Rough figures, taken from calculations and perturbed at random

## alpha-GaN, $\mathrm{Va_{N}}$-$\mathrm{C_{Ga}}$
approximate hybrid DFT (HSE06) results
remark: C_Ga–v_N can rearrange into a lower defect
binding energy (positive if they attract) (C_Ga(+1) + v_N(-1) → C_Ga–v_N(0)): 1.88 eV

## alpha-Al$_2$O$_3$ (R$\bar{3}$c), $\mathrm{Zr_{Al}}$-$\mathrm{La_{Al}}$
approximate hybrid DFT (HSE06) results
binding energy (positive if they attract) (La_Al(0) + Zr_Al(0) → La_Al–Zr_Al(0)): 0.72 eV